Machine-learning estimates, not calculations

- Nb$_2$Se(001) (C2/m)/YbSi$_2$(11$\bar{2}$1) (P6/mmm) interface: estimated r²SCAN+rVV10 separation work 1.2 J/m^2
- YGe$_3$(010) (Cmcm)/CoGa$_3$(100) (P4$_2$/mnm) interface: estimated r²SCAN+rVV10 separation work 2.3 J/m^2
- HoHg(111) (Pm$\bar{3}$m)/TbTe(100) (Fm$\bar{3}$m) interface: estimated r²SCAN+rVV10 separation work 1.4 J/m^2
- CaBr$_2$(110) (Pnnm)/BN(110) (F$\bar{4}$3m) interface: estimated r²SCAN+rVV10 separation work 0.2 J/m^2
- Pbam Ti9Se2(100) on I41md NbAs(103): estimated r²SCAN+rVV10 separation work 3.8 J/m^2
- NdCd(100) (Pm$\bar{3}$m)/Li$_3$TaO$_4$(001) (C2/c) interface: estimated r²SCAN+rVV10 (remark: this method failed a lab check: work of separation) separation work 1.3 J/m^2
- Ru(10$\bar{1}$1) (P6$_3$/mmc)/Ca$_3$BiN(110) (Pm$\bar{3}$m) interface: estimated r²SCAN+rVV10 (remark: this method failed a lab check: work of separation) separation work 1.7 J/m^2
- I4/mmm Ca2ZnN2(001) on Pa-3 FeS2(100): estimated r²SCAN+rVV10 separation work 0.8 J/m^2
- Sr$_2$B$_2$O$_5$(001) (P2$_1$/c)/InGaSb$_2$(100) (P$\bar{4}$m2) [zincblende (110)] interface: estimated r²SCAN+rVV10 separation work 0.5 J/m^2
- Ag(001) on CaCO3(10−14) (calcite structure): estimated r²SCAN+rVV10 (remark: this method failed a lab check: a work of adhesion's change between two substrates) ideal work of separation (W$_{sep}$) 0.5 J/m^2
- LuRh$_2$(110) (Fd$\bar{3}$m)/Ta$_2$GaC(0001) (P6$_3$/mmc) interface: estimated r²SCAN+rVV10 separation work 5 J/m^2
- P4/mmm NbIr(100) on R-3m YOF(0001): estimated r²SCAN+rVV10 (remark: this method failed a lab check: work of separation) separation work 0.9 J/m^2